- Ra3Ge(BF4)4F6 (P1): ML-r2SCAN predicted electronic band gap 7.33 eV